Approximate values from a learned model for materials that may not exist (not simulated directly)

Task: estimate the ML-r²SCAN, quasi-harmonic to first order result for CeYZnCu₂Pt₈ [No. 12].
Answer: α_V/3 at room temperature (r2SCAN) 10 ×10⁻⁶ K⁻¹

Task: estimate the ML-r²SCAN, quasi-harmonic to first order result for sodium arsenide (Na₃As) [No. 62].
Answer: α_V/3 at room temperature (r2SCAN) 36 ×10⁻⁶ K⁻¹

Task: estimate the ML-r²SCAN, quasi-harmonic to first order result for CaPtSn₂O₆ [No. 65].
Answer: α_V/3 at room temperature (r2SCAN) 6 ×10⁻⁶ K⁻¹

Q: What does ML-r²SCAN, quasi-harmonic to first order give for Bi₂Mg₄O₉ [No. 165]?
A: The α_V/3 at room temperature (r2SCAN) is 9 ×10⁻⁶ K⁻¹.

Q: What does ML-r²SCAN+rVV10 give for ordered CdTe₀.₇₅Se₀.₂₅ [No. 215]?
A: The direction-averaged coefficient of linear thermal expansion (CLTE) at room temperature is 4 ×10⁻⁶ K⁻¹.

Task: estimate the ML-r²SCAN result for BaAl₂Si₂ [No. 164].
Answer: direction-averaged coefficient of linear thermal expansion (CLTE) at room temperature 11 ×10⁻⁶ K⁻¹

Task: estimate the ML-r²SCAN result for magnesium pyrophosphate (Mg₂P₂O₇) [No. 12].
Answer: direction-averaged coefficient of linear thermal expansion (CLTE) at room temperature 7 ×10⁻⁶ K⁻¹

Task: estimate the ML-r²SCAN result for lutetium sulfide (Lu₂S₃) [No. 206].
Answer: direction-averaged coefficient of linear thermal expansion (CLTE) at room temperature 7 ×10⁻⁶ K⁻¹

Task: estimate the ML-r²SCAN, quasi-harmonic to first order result for Hf₄Mg₂PN [No. 164].
Answer: α_V/3 at room temperature (r2SCAN) 9 ×10⁻⁶ K⁻¹

Task: estimate the ML-r²SCAN+rVV10, quasi-harmonic to first order result for CaAc2Ge2O7 [I4132].
Answer: α_V/3 at room temperature (r2SCAN) 10 ×10⁻⁶ K⁻¹

Task: estimate the ML-r²SCAN, quasi-harmonic to first order result for La₆Y₂MnNi₃Ge₆ [No. 38].
Answer: α_V/3 at room temperature (r2SCAN) 12 ×10⁻⁶ K⁻¹

Task: estimate the ML-r²SCAN result for Sc5Si3 [P6/mmm].
Answer: direction-averaged coefficient of linear thermal expansion (CLTE) at room temperature 10 ×10⁻⁶ K⁻¹